Estimates, from a fitted model

# ML-estimated optical dielectric constant
Fe4Ba2As2Se9: 8.3
Mn0.92Cu0.08Cr2Se4: 9.8
ZnV2Cl12: 4.08
La0.6Nd0.4VO4: 4.02
VN2: 15.2
P4Br11N3 (R3): 3.86
BiSSbSe2: 18.0
Co0.0092Fe0.9108O: 6.9
Sr4BCN5: 4.16
Dy6AlH3O12: 3.77
Sr3WN4: 4.84
TbTeAs: 18.3
MoLi4F8: 2.11
MnBi0.29Sb1.71Te4: 29.9
TlPt0.04Br0.96 (#221): 5.6
Zn2La2Nd2As2O5: 7.3
La1.8Nd0.2Be2GeO7: 3.58
SrAg1.75P1.25As0.75: 10.3
Co0.8648Ni0.0552O: 5.5
Cu2CdSnS0.31Se3.69: 9.0
Gd2Se3O12 (C2/c): 3.23
BaHo2Se4: 6.1
Pm2S3: 7.3
MgZn2P2: 10.1
In9S13: 6.4
Al3Ba3GeF19: 2.09
Zn2Mn3F10: 2.13
Ni2Li6P2Se3S7: 5.1
Mg0.2Ta1.8Zn1.83O6.39: 4.08
CrCo7O12: 7.1
SrRb2Cl4: 2.41
Al12Mg2Ba2Te22 (#166): 6.7